ML estimates:

Formula, Space group, Case, Theory, Remark, Result
monoclinic CaLa7Mg2In, C2/m, -, ML-DFT (r2SCAN), -, plasma frequency 1.9 eV
tetragonal LaGeSi(100) slab, I-4m2, -, ML-DFT (r2SCAN), -, surface energy 0.6 J/m²
amorphous SiO2/HfO2 with an oxide layer of 75% V and 25% Mo, -, -, ML-DFT (r2SCAN), a learned potential made the glass; this method failed a lab check; the HfO2 is largely crystalline, threshold shift -0.24 V
film of a-Ti0.6Al0.4O1.31N0.33 on SiGe, -, -, ML-r²SCAN with hybrid band edges, a learned potential made the glass; this method failed a lab check, electron barrier 0.5 eV
tetragonal ordered MgTe0.5Se0.5, I-42d, Ni at the Mg position, ML-r²SCAN+rVV10 with HSE06 band edges, further charges may be stable, transition level above valence band (+1/0) 0.4 eV
a-SiO2/a-HfO2 interface with In–Bi oxide interlayer (cation ratio 75:25), -, -, ML-DFT (r2SCAN), a learned potential made the glass; this method failed a lab check; the HfO2 is largely crystalline, threshold shift -0.35 V
DyTlB8O12, R-3, (0001) surface, ML-DFT (r2SCAN), 4f levels left out, ionization potential 5.9 eV
Ba4Sr2Sn4O13, P1, -, ML-r²SCAN+U, -, mean electron mass 0.5 electron masses
monolayer ZrS3 on PtTe, -, -, ML-r²SCAN+rVV10, -, unrelaxed work of separation 0.3 J/m²
"junction between Cd0.5Zn0.5S and Ge0.03125Si0.96875, strained to Ge (001)", -, -, ML-HSE06 + spin-orbit coupling, this method failed a lab check, electron barrier from the first layer into the second -0.3 eV
wurtzite-type BeO(11−20) with an Ag(111) overlayer, -, -, ML-r²SCAN+rVV10 with HSE06 band edges, -, electron barrier 5.0 eV
cubic PrH2(110)/orthorhombic LaYO3(110), -, -, ML-r²SCAN+rVV10 with HSE06 band edges, this method failed a lab check; 4f levels left out, electron barrier 2.0 eV